According to ML-r²SCAN+rVV10, ZrHSeBr (Cmc21) has a hole mass of 0.8 m_e.

According to ML-r²SCAN+rVV10, Co2FeGa(110) [Fm-3m] on a BaAg5(10-10) [P6/mmm] substrate (remark: this method failed a lab check) has a work of separation of 2.2 J/m².